# Values estimated by a neural network for materials that may not exist

1. V2RuGa (P4/mmm, #123): ML-r2SCAN plasma frequency ω_p 3.64 eV
2. GdDyO3 (Pnma, #62): ML-PBEsol B_0 151 GPa
3. amorphous Ti0.57Nb0.25Mg0.18O1.95: ML-r²SCAN+rVV10 (remark: a learned potential made the glass) dens. 4.10 g/cm3
4. MnCo3Sn2C6O18 (R-3): ML-r2SCAN m_e* 3.4 m_e